# Surrogate-model predictions for possibly hypothetical materials (not simulated directly)

compound, space group, functional, electrical resistivity at 300 K [micro-ohm cm]
HoSb, Fm-3m, ML-r2SCAN, 21.7
Sc2TiN3, I4/mmm, ML-r2SCAN, 20.8
Li2AgAs, P63/mmc, ML-r2SCAN, 45.6
Ti6Ga5Al, Immm, ML-PBEsol + spin-orbit coupling, 19.8
CsCo4As4, Cmmm, ML-r2SCAN, 39.2
La4PdPTe2, Pmm2, ML-r2SCAN, 110
Y6AgSnN3, Pm-3m, ML-r2SCAN, 55
LaW2P2, I4/mmm, ML-r2SCAN, 44.2
Al2ZnGe6IrRh3, Fm-3m, ML-r2SCAN, 61
TiAl2Ge2, P2_13, ML-r2SCAN, 29.4
CuMg2Se6, Pnc2, ML-r2SCAN, 86
TiPd3, P21, ML-PBEsol + spin-orbit coupling, 38.3
PtGe, Pnma, ML-r2SCAN, 22.3
ordered HfU3Te2.5Se2.5, P-31m, ML-r2SCAN, 122
Nb3S4, P6_3/m, ML-r2SCAN, 299
La5YP6, C2/m, ML-PBEsol, 55
In4Ga2As3, P6/mmm, ML-r2SCAN, 49
ScNi5P, P4/mmm, ML-r2SCAN, 17.2
Ce9Al6P8N4, Immm, ML-r2SCAN, 92
Ti4SnSb, P-6m2, ML-r2SCAN, 69
Hf3Th6Ir3C4N8, P4/nmm, ML-PBEsol, 21.9
Y3ScAs4, Cmmm, ML-r2SCAN, 27.0
Sr2Cd17, R-3m, ML-r2SCAN, 22.3
ZnMn2Se4, Fd-3m, ML-PBEsol, 91